ML estimates for possibly hypothetical materials (not simulated directly)

Calculations on a-Ge0.29B0.27Se0.25Sn0.19 with ML-r²SCAN+rVV10 (remark: a learned potential made the glass) yield a Young's modulus of 53 GPa.
Calculations on a-B0.59Lu0.41 (density 2.787 g/cm³) with ML-r²SCAN+rVV10 (remark: a learned potential made the glass) yield a Young's modulus of 187 GPa.
With ML-r²SCAN+rVV10, we obtain for a-Hf0.46Ta0.24Si0.17K0.13O1.93 (remark: a learned potential made the glass) a Young's modulus of 91 GPa.
With ML-r²SCAN+rVV10, we obtain for a-Se0.58Sb0.28In0.14 (remark: a learned potential made the glass) a Young's modulus of 24.3 GPa.
With ML-r²SCAN+rVV10, we obtain for a-Sn0.56Ga0.32Ge0.12O1.84 (remark: a learned potential made the glass) a Young's modulus of 123 GPa.
With ML-r²SCAN+rVV10, we obtain for a-Sn0.53Al0.35Zn0.12O1.7 (remark: a learned potential made the glass) a Young's modulus of 139 GPa.
Calculations on amorphous S55B45 oxide with ML-r²SCAN+rVV10 (remark: a learned potential made the glass) yield a Young's modulus of 42.9 GPa.
With ML-r²SCAN+rVV10, we obtain for a-Sn0.69Ga0.27Zn0.04O1.82 (remark: a learned potential made the glass) a Young's modulus of 130 GPa.
Calculations on a-Nb0.56Hf0.3Pb0.14O2.14 with ML-r²SCAN+rVV10 (remark: a learned potential made the glass) yield a Young's modulus of 76 GPa.
Calculations on amorphous B54Y46 oxynitride with 24% N with ML-r²SCAN+rVV10 (remark: a learned potential made the glass) yield a Young's modulus of 92 GPa.
Calculations on a-P0.32As0.27Te0.26Ge0.15 with ML-r²SCAN+rVV10 (remark: a learned potential made the glass) yield a Young's modulus of 29.3 GPa.
With ML-r²SCAN+rVV10, we obtain for amorphous titanium silicon hafnium oxynitride (Ti0.38Si0.36Hf0.26O0.8N0.8) (remark: a learned potential made the glass) a Young's modulus of 153 GPa.
With ML-r²SCAN+rVV10, we obtain for a-Ti0.68Ge0.27Ta0.05O2.02 (remark: a learned potential made the glass) a Young's modulus of 97 GPa.
With ML-r²SCAN+rVV10, we obtain for amorphous Ta70Zn30 oxide (remark: a learned potential made the glass) a Young's modulus of 93 GPa.
Calculations on amorphous Ce92Ta6N2 at 3.338 g/cm³ with ML-r²SCAN+rVV10 (remark: a learned potential made the glass) yield a Young's modulus of 128 GPa.
With ML-r²SCAN+rVV10, we obtain for amorphous silicon zirconium aluminum oxynitride (Si0.77Zr0.2Al0.03O0.871N0.742) (remark: a learned potential made the glass) a Young's modulus of 143 GPa.